BaTiO₃(100) [Amm2] contacted by ScSe(100) [Fm3̄m] | ML-r2SCAN+rVV10 with HSE06 band edges (remark: this method failed a lab check) | Schottky barrier to the conduction band 0.16 eV
PrScO₃(100) [Pnma] contacted by InTe(100) [Fm3̄m] | ML-r2SCAN+rVV10 with HSE06 band edges (remark: this method failed a lab check; 4f levels left out) | Schottky barrier to the conduction band 2.75 eV
P6222 NbGe2(10-10) on P-3m1 MgI2(0001), fit 2 | ML-r2SCAN+rVV10 with HSE06 band edges (remark: this method failed a lab check) | Schottky barrier to the conduction band 0.71 eV
Y₂GeO₅(110) [C2/c] contacted by Au(110) [Fm3̄m] | ML-r2SCAN+rVV10 with HSE06 band edges (remark: this method failed a lab check) | Schottky barrier to the conduction band 2.61 eV
Im-3m Nb(100) on R-3c InBO3(10-11) | ML-r2SCAN+rVV10 with HSE06 band edges (remark: this method failed a lab check) | Schottky barrier to the conduction band 0.65 eV
InPO₄(011) [Cmcm] contacted by Hf(101̄1) [P6₃/mmc] | ML-r2SCAN+rVV10 with HSE06 band edges (remark: this method failed a lab check) | Schottky barrier to the conduction band 0.75 eV
CaO(100) [Fm3̄m] contacted by Au(111) [Fm3̄m], lattice match 2 | ML-r2SCAN+rVV10 with HSE06 band edges (remark: this method failed a lab check) | Schottky barrier to the conduction band 3.58 eV
CaTe(100) [Fm3̄m] contacted by TaN(101̄0) [P6̄2m] | ML-r2SCAN+rVV10 with HSE06 band edges (remark: this method failed a lab check) | Schottky barrier to the conduction band 0.72 eV
HgCdTe₂(001) [P4̄m2] [zincblende (100)] contacted by Cu₃Al(001) [Pmmn] | ML-r2SCAN+rVV10 with HSE06 band edges (remark: this method failed a lab check) | Schottky barrier to the conduction band -0.21 eV
ZnAl₂Se₄(001) [I4̄] contacted by MoP₂(010) [Cmc2₁] | ML-r2SCAN+rVV10 with HSE06 band edges (remark: this method failed a lab check) | Schottky barrier to the conduction band 1.70 eV
Pm-3m TbZn(111) on P63/mmc LiO(10-10) | ML-r2SCAN+rVV10 with HSE06 band edges (remark: this method failed a lab check; 4f levels left out) | Schottky barrier to the conduction band 1.16 eV
Al₂O₃(100) [C2/m] contacted by NiS(101̄1) [R3m], lattice match 2 | ML-r2SCAN+rVV10 with HSE06 band edges (remark: this method failed a lab check) | Schottky barrier to the conduction band 3.78 eV
Cs₂SnCl₆(100) [Fm3̄m] contacted by YPt₃(100) [Pm3̄m] | ML-r2SCAN+rVV10 with HSE06 band edges (remark: this method failed a lab check) | Schottky barrier to the conduction band 0.56 eV
Li₂Te(111) [Fm3̄m] contacted by LuIr₂(111) [Fd3̄m] | ML-r2SCAN+rVV10 with HSE06 band edges (remark: this method failed a lab check) | Schottky barrier to the conduction band 0.94 eV
I4/mmm Gd2BiO2(101) on P2/c InTaO4(110) | ML-r2SCAN+rVV10 with HSE06 band edges (remark: this method failed a lab check; 4f levels left out) | Schottky barrier to the conduction band 1.23 eV
GaSb(110) [F4̄3m] contacted by Li(100) [Im3̄m], lattice match 2 | ML-r2SCAN+rVV10 with HSE06 band edges (remark: this method failed a lab check) | Schottky barrier to the conduction band 0.34 eV